Output of a DFT surrogate (not first-principles results):

Compound  Space group  Method  Result
AlBaF<sub>6</sub>In  P312  ML-r2SCAN shifted to the HSE06 gap  predicted onset above band gap 0.208 eV
Ca<sub>2</sub>Ir<sub>3</sub>Sn  Immm  ML-r2SCAN  elastic constant (C12) 88 GPa
Ga<sub>7</sub>La<sub>7</sub>O<sub>44</sub>Po<sub>7</sub>Si  Cm  ML-r2SCAN  density 6.91 g/cm³
Ga<sub>2</sub>NbZn<sub>9</sub>  P4/mmm  ML-r2SCAN  interband ε2 (1 eV) 47.9
CoGa<sub>2</sub>Ru  P4/mmm  ML-r2SCAN  log moment slope with log volume 4.60
Tl3YBi2Te6  C2/m  ML-HSE06  predicted least direct gap with spin-orbit coupling 0.67 eV
Co<sub>5</sub>Rh  Cmmm  ML-r2SCAN  spin polarisation of current 38 %
BeZn2In10Bi3  Cmmm  ML-r2SCAN+rVV10  lowest plasmon 11.5 eV